These notes report only estimates from a machine-learned model of what the named methods would give, not calculations or measurements. Some random noise has been added.

Note that the surrogate r2SCAN solute segregation energy (energy with the dopant at its preferred interface site less that with it in the semiconductor) for one fluorine atom in an interstitial position at the interface between BaGe and Si(100) (remark: an idealized interface) is -3.9 eV.
The surrogate HSE06 prediction for the association energy (neutral pair from neutral constituents, positive means attraction) of B on Ge's site next to Re on Ge's site in zinc-blende SiGe (F-43m, an ordered alloy) is about 0.1 eV.
According to surrogate r2SCAN, the relaxed separation work for the Cd(0001)/B-terminated HfB2(0001) boundary decorated with a sheet density of 1.4e15 oxygen atoms per cm² (remark: not checked against measurements) equals 0.01 J/m2.
Note that the surrogate HSE06 binding energy Eb for neutral pair from neutral constituents (isolated defects minus complex) for the (La_{B}–Nb_{B}) defect complex in c-BN is 0.53 eV.
Next is YTaO4(010) covered first with a sheet density of 1.3e15 chlorine atoms per cm² and then with Pd(001) (remark: not checked against measurements), where surrogate r2SCAN puts the relaxed adhesion energy (work per area to split the interface, minimized over which surface keeps the impurity) at 0.0 J/m2.
When the platinum-oxygen pair (Pt_Ge–O_i) in α-quartz GeO2 (P3_121, no. 152) is treated with surrogate HSE06, the binding energy (positive if they attract) (between neutral defects) is 1.9 eV.
